Estimated by a model fitted to DFT

ML-predicted r2SCAN predicts that vacancy-mediated P diffusion on the O sublattice in wurtzite beryllia (space group P63mc) (-1 charge state) has a migration barrier of 5.21 eV.
ML-predicted HSE06 predicts that Cu on the Si site neighboring Sc on the Si site in 4H-silicon carbide (space group P63mc) has a binding energy for Cu_Si^{-} + Sc_Si^{-} ⇌ (Cu_Si-Sc_Si)^{2-} (energy released on pairing) of -0.21 eV.